AuRaO$_3$ (space group Pm$\bar{3}$m, cubic) was studied in ML-r²SCAN+rVV10, where its shear modulus μ equals 63 GPa.
Ba0.5Pb0.5Hf0.25Ti0.75O3/Sr0.5Pb0.5Zr0.75Ti0.25O3 on SrTiO3(001) was studied in an ML model of a dielectric-dependent hybrid+SOC (remark: this method failed a lab check), where its valence band offset of Ba$_{0.5}$Pb$_{0.5}$Hf$_{0.25}$Ti$_{0.75}$O$_3$ with respect to Sr$_{0.5}$Pb$_{0.5}$Zr$_{0.75}$Ti$_{0.25}$O$_3$ equals -0.24 eV.